Estimates, from a fitted model

Columns: ML-estimated forbidden gap [electron volts]; ML-estimated highest Raman-active frequency [cm-1]; ML-estimated Debye temperature [K]; ML-estimated hardness [HV]; ML-estimated thermal conductivity k [W m⁻¹ K⁻¹]
K1.9Na0.1PdO2: 1.85 540 338 330 2.6
Er4GaSbS9: 2.17 390 273 380 0.8
Sc0.5Yb1.5Si2O7: 4.12 1100 523 1100 3.9
CaNiH8Cl4O4: 4.48 2600 332 150 1.7
LiLaHg3Se5: 1.28 290 170 110 0.44
BeAs2: 1.22 540 417 685 22
MnSr4Te5: 2.37 170 190 160 1.8
Al0.135Ga0.365In0.2Yb0.3P: 1.23 420 314 636 2.9
ClAsO2 [Pbca]: 4.28 960 224 210 4.2
LaFeWO6: 2.24 850 385 642 3.0
NaHf2BiS6: 1.50 360 233 240 0.9
Li2Sr3(SeO3)4: 4.88 860 311 280 1.4
K2MoI6: 1.18 230 109 79 0.66
PdOS: 1.34 740 253 470 13
Br2O3: 3.00 770 188 150 2.1
Sr6Ta3Cr3Hg2O20: 2.47 840 400 900 1.5
NiBi2O4: 2.48 640 252 340 2.0
CoHgTe2 [F-43m]: 0.25 210 155 120 1.4
LiAlGeS4: 3.51 480 324 330 2.9
Ba3Ag6Ge3Bi2Se15: 1.43 270 175 170 0.31
NaAlMnS3: 3.14 450 294 200 1.9
CdAg1.2Cu0.8P2S6: 2.29 590 228 200 0.76
K2Cd(GeSe3)2: 2.19 310 169 150 0.72
Ni0.3232Zn0.1898Fe2.462O4: 2.01 680 549 900 7.3